Machine-learning estimates, not calculations

Fm-3m Co(111) deposited on Pnma SrV2O6(100)
functional: estimated r²SCAN+rVV10
remark: this method failed a lab check: work of separation
work of separation: 0.65 J/m²

P63/mmc BaAgP(10-10) on Pa-3 ZnSe2(100)
functional: estimated r²SCAN+rVV10
work of separation: 0.87 J/m²

Fm-3m Cu(111) deposited on C2/m TaTe2(20-1)
functional: estimated r²SCAN+rVV10
work of separation: 1.21 J/m²

P63/mmc Sm(0001) deposited on C2/c ZnSiO3(100)
functional: estimated r²SCAN+rVV10
remark: this method failed a lab check: work of separation
work of separation: 2.64 J/m²

Im-3m W(110) deposited on F-43m GaAs(111)A
functional: estimated r²SCAN+rVV10
remark: this method failed a lab check: work of separation
work of separation: 2.69 J/m²

P63/mmc Tc(0001) on I41md NbAs(001)
functional: estimated r²SCAN+rVV10
work of separation: 4.78 J/m²

Cmcm NiB(010) on P42/ncm AuBr(001)
functional: estimated r²SCAN+rVV10
remark: this method failed a lab check: work of separation
work of separation: 0.48 J/m²

Fm-3m ZrO2(110) deposited on Cmcm TlI(010)
functional: estimated r²SCAN+rVV10
work of separation: 0.6 J/m²

Pm-3m Ba3SnO(110) deposited on Pm-3m PdCu3(110)
functional: estimated r²SCAN+rVV10
work of separation: 1.55 J/m²

I41/amd Mo2N(100) deposited on Cmcm YGe(001)
functional: estimated r²SCAN+rVV10
work of separation: 2.24 J/m²

Ag(001) coating on Zr-ended SrZrO3(101)
functional: estimated r²SCAN+rVV10
remark: this method failed a lab check: a work of adhesion's change between two substrates
work of separation: 1.05 J/m²

Ga(010) coating on BiOCl(001)
functional: estimated r²SCAN+rVV10
remark: this method failed a lab check: a work of adhesion's change between two substrates
work of separation: 0.32 J/m²

Ti(0001) on WSi2(101) (molybdenum disilicide structure)
functional: estimated r²SCAN+rVV10
remark: this method has passed no lab check, and failed one on pairs that react
work of separation: 4.52 J/m²

Pbam Ru5Si3(110) deposited on Pm-3m ThRh3(110)
functional: estimated r²SCAN+rVV10
work of separation: 4.93 J/m²

Pd(111) coating on NbN(110)
functional: estimated r²SCAN+rVV10
remark: this method has passed no lab check, and failed one on pairs that react
work of separation: 3.9 J/m²

Pnma TiB(101) deposited on R-3m SrCN2(01-12)
functional: estimated r²SCAN+rVV10
remark: this method failed a lab check: work of separation
work of separation: 1.52 J/m²

Im-3m Ta(110) deposited on P41212 Ti5Si4(001)
functional: estimated r²SCAN+rVV10
work of separation: 3.88 J/m²

Fd-3m NdMg2(111) deposited on I-42d CuAlTe2(103)
functional: estimated r²SCAN+rVV10
remark: this method failed a lab check: work of separation
work of separation: 1.76 J/m²

P-3m1 SiTe2(0001) on I41/amd Mo2N(101)
functional: estimated r²SCAN+rVV10
work of separation: 2.87 J/m²

Pm-3m SrHg(110) deposited on Pm-3m CuAu3(111)
functional: estimated r²SCAN+rVV10
work of separation: 2.07 J/m²

Ag(001) on NiSi2(110) (fluorite structure)
functional: estimated r²SCAN+rVV10
remark: this method has passed no lab check, and failed one on pairs that react
work of separation: 2.05 J/m²

I4/mcm Mo5Si3(110) deposited on Fm-3m NbC(100)
functional: estimated r²SCAN+rVV10
work of separation: 2.75 J/m²

I4/mcm Ni2B(211) deposited on Pm-3m Ni3Si(100)
functional: estimated r²SCAN+rVV10
work of separation: 4.72 J/m²

Cmcm ScSi(010) deposited on Fm-3m Rb2O(111)
functional: estimated r²SCAN+rVV10
remark: this method failed a lab check: work of separation
work of separation: 0.45 J/m²

Fm-3m TbTe(100) deposited on P6/mmm ZrB2(10-11)
functional: estimated r²SCAN+rVV10
work of separation: 1.41 J/m²

P63/mmc Hf2S(0001) deposited on P63/mmc InSe(0001)
functional: estimated r²SCAN+rVV10
remark: this method failed a lab check: work of separation
work of separation: 2.56 J/m²

Pm-3m TaIr3(111) deposited on F-43m CdTe(111)B
functional: estimated r²SCAN+rVV10
remark: this method failed a lab check: work of separation
work of separation: 1.93 J/m²

P63/mmc BN(0001) deposited on Fm-3m K2O(111)
functional: estimated r²SCAN+rVV10
work of separation: 0.23 J/m²

Pnma CaSnO3(010) on P-4m2 InGaP2(112) [zincblende (110)]
functional: estimated r²SCAN+rVV10
work of separation: 1.03 J/m²

P63/mmc Mg(0001) deposited on R-3m TlErS2(0001)
functional: estimated r²SCAN+rVV10
remark: this method failed a lab check: work of separation
work of separation: 0.33 J/m²

C2/m TiO(20-1) deposited on Fm-3m LaSb(100)
functional: estimated r²SCAN+rVV10
work of separation: 1.16 J/m²

P-62m TaN(10-11) deposited on P6/mmm Li3N(10-10)
functional: estimated r²SCAN+rVV10
remark: this method failed a lab check: work of separation
work of separation: 1.71 J/m²